Machine-learning estimates, not calculations

A15 Cr3Si(100)/cubic CdTe(100) interface
functional: ML-r2SCAN+rVV10
remark: this method failed a lab check: work of separation
separation work: 2.03 J m⁻²

Pm-3m HoRh(111) on P63/mmc AuSn(10-11)
functional: ML-r2SCAN+rVV10
separation work: 2.85 J m⁻²

hexagonal Hf5Si3(10-10)/orthorhombic LaScO3(100) interface
functional: ML-r2SCAN+rVV10
remark: this method failed a lab check: work of separation
separation work: 2.41 J m⁻²

V(110)–TaN-terminated Ta2N(11−21) (ε-Fe2N type) interface
functional: ML-r2SCAN+rVV10
remark: this method has passed no lab check, and failed one on pairs that react
ideal work of separation (W_sep): 4.62 J m⁻²

Sb(0001)–N-terminated MoN(11−20) (δ-MoN type) interface
functional: ML-r2SCAN+rVV10
remark: this method has passed no lab check, and failed one on pairs that react
ideal work of separation (W_sep): 0.4 J m⁻²

tetragonal CuGaTe2(110)/tetragonal CuInSe2(110) interface
functional: ML-r2SCAN+rVV10
separation work: 1.01 J m⁻²

Cr(110)–B-terminated W2B(001) (CuAl2 type) interface
functional: ML-r2SCAN+rVV10
remark: this method has passed no lab check, and failed one on pairs that react
ideal work of separation (W_sep): 4.96 J m⁻²

δ-Ni2Si(001)/tetragonal Ti3Ge(110) interface
functional: ML-r2SCAN+rVV10
separation work: 3.86 J m⁻²

cubic KZnF3(110)/perovskite NdRhO3(001) interface
functional: ML-r2SCAN+rVV10
separation work: 1.86 J m⁻²

TaN(10-11) (P-62m)/hexagonal Ti2GaC(0001) interface
functional: ML-r2SCAN+rVV10
separation work: 4.24 J m⁻²

hexagonal NiSb(0001)/cubic GaP(111)B interface
functional: ML-r2SCAN+rVV10
remark: this method failed a lab check: work of separation
separation work: 3.11 J m⁻²

face-centered cubic Ag(100)/PbFCl-type LaSF(101) interface
functional: ML-r2SCAN+rVV10
remark: this method failed a lab check: work of separation
separation work: 0.91 J m⁻²

bcc Mo(100)/WC-type MoP(10-11) interface
functional: ML-r2SCAN+rVV10
separation work: 4.8 J m⁻²

hexagonal TaB2(0001)/monoclinic Pt3Si(10-1) interface
functional: ML-r2SCAN+rVV10
separation work: 4.91 J m⁻²

cubic LuRh2(100)/cubic Si(100) interface
functional: ML-r2SCAN+rVV10
remark: this method failed a lab check: work of separation
separation work: 4.73 J m⁻²

L12 VIr3(100)/hexagonal GaN(11-20) interface
functional: ML-r2SCAN+rVV10
remark: this method failed a lab check: work of separation
separation work: 4.16 J m⁻²

rhombohedral Ti2O3(0001)/cubic YH2(111) interface
functional: ML-r2SCAN+rVV10
separation work: 1.34 J m⁻²

bcc Nb(110)/cubic K2SnCl6(110) interface
functional: ML-r2SCAN+rVV10
remark: this method failed a lab check: work of separation
separation work: 1.76 J m⁻²

CsCl-type PrHg(111)/β-PbF2(111) interface
functional: ML-r2SCAN+rVV10
remark: this method failed a lab check: work of separation
separation work: 1.85 J m⁻²

L21 Co2MnSn(111)/hexagonal Tc(10-11) interface
functional: ML-r2SCAN+rVV10
separation work: 4.99 J m⁻²

Fm-3m K2Se(111) on R-3 ZnPtF6(01-12)
functional: ML-r2SCAN+rVV10
separation work: 0.8 J m⁻²

orthorhombic Pd2B(010)/hexagonal NbSi2(10-10) interface
functional: ML-r2SCAN+rVV10
separation work: 3.59 J m⁻²

orthorhombic NiSi(001)/CaCu5-type ThIr5(10-10) interface
functional: ML-r2SCAN+rVV10
separation work: 4.53 J m⁻²

orthorhombic BaAg2(011)/rhombohedral PdCoO2(0001) interface
functional: ML-r2SCAN+rVV10
separation work: 3.08 J m⁻²